Predictions of a model fitted to DFT for known or invented materials:

ML-r2SCAN+rVV10 predicts that Sc2TaO in P-3m1 has an elastic shear modulus of 68 GPa.
ML-HSE06 + spin-orbit coupling predicts that an AlAsSb (Sb fraction 0.4375)/ZnTe heterostructure, (110) orientation, at the in-plane lattice constant of InP (remark: this method failed a lab check) has a conduction band offset Ec(ZnTe) − Ec(AlAs0.5625Sb0.4375) of 0.4 eV.